Machine-learning estimates, not calculations

When P21/c Pt5Se4(001) on Pm-3m SrTiO3(100) is calculated with ML-predicted r2SCAN+rVV10 (remark: this method failed a lab check: work of separation), the work of separation W_sep is 0.78 J m-2.
When P-3m1 Sm2O2S(0001) on I41/amd HfSiO4(101) is calculated with ML-predicted r2SCAN+rVV10, the work of separation W_sep is 1.73 J m-2.
When a cubic Pt(111)/hexagonal Re(0001) junction is calculated with ML-predicted r2SCAN+rVV10, the work of separation W_sep is 5.93 J m-2.
When a rhombohedral GeTe(11-20)/cubic PtAs2(110) junction is calculated with ML-predicted r2SCAN+rVV10, the work of separation W_sep is 1.32 J m-2.